Approximate values from a learned model for materials that may not exist

Calculations on GaSb₀.₁₈₇₅P₀.₈₁₂₅/GaAs, (001) orientation, at the in-plane lattice constant of GaAs with ML-HSE06 + spin-orbit coupling (remark: this method failed a lab check) yield a conduction-band edge of the second layer above that of the first layer of -0.18 eV.

With ML-HSE06 + spin-orbit coupling, we obtain for In₀.₁₈₇₅Al₀.₆₈₇₅Ga₀.₁₂₅P/GaAs, (001) orientation, at the in-plane lattice constant of GaP (remark: this method failed a lab check) a conduction-band edge of the second layer above that of the first layer of 0.37 eV.

With ML-HSE06 + spin-orbit coupling, we obtain for Al0.3125Ga0.6875As0.625P0.375/Hg0.0625Mg0.9375S on In0.625Ga0.375P(110) (remark: this method failed a lab check) a conduction-band edge of the second layer above that of the first layer of -0.10 eV.

Calculations on CdTe/Hg₀.₆₈₇₅Cd₀.₃₁₂₅S₀.₀₆₂₅Te₀.₉₃₇₅, (001) orientation, at the in-plane lattice constant of CdTe with ML-HSE06 + spin-orbit coupling (remark: this method failed a lab check) yield a conduction-band edge of the second layer above that of the first layer of -0.89 eV.